ML-r2SCAN+rVV10 with HSE06 band edges predicts that HgCdO2 (11-1) (C2/m) covered by IrO2 (110) (P4_2/mnm) (remark: this method failed a lab check) has a barrier height ΦBp of 1.42 eV.
ML-r2SCAN+rVV10 with HSE06 band edges predicts that Mg4Ta2O9 (0001) (P-3c1) covered by MoO2 (100) (P4_2/mnm), lattice match 2 (remark: this method failed a lab check) has a barrier height ΦBp of 1.08 eV.
ML-r2SCAN+rVV10 with HSE06 band edges predicts that CuInO2 (11-20) (R-3m) covered by Cu (111) (Fm-3m) (remark: this method failed a lab check) has a barrier height ΦBp of 1.24 eV.
ML-r2SCAN+rVV10 with HSE06 band edges gives AlP (110) (F-43m) covered by YMg (111) (Pm-3m) (remark: this method failed a lab check) a barrier height ΦBp of 1.73 eV.
ML-r2SCAN+rVV10 with HSE06 band edges gives BP (111)B (F-43m) covered by Au (100) (Fm-3m) (remark: this method failed a lab check) a barrier height ΦBp of 0.62 eV.
ML-r2SCAN+rVV10 with HSE06 band edges predicts that NaI (100) (Fm-3m) covered by YH2 (111) (Fm-3m) (remark: this method failed a lab check) has a barrier height ΦBp of 3.75 eV.
ML-r2SCAN+rVV10 with HSE06 band edges predicts that AgGaSe2 (110) (I-42d) covered by Th (100) (Fm-3m) (remark: this method failed a lab check) has a barrier height ΦBp of 1.38 eV.
ML-r2SCAN+rVV10 with HSE06 band edges gives SrBi2Ta2O9 (110) (Cmc2_1) covered by NiGe (001) (Pnma) (remark: this method failed a lab check) a barrier height ΦBp of 3.27 eV.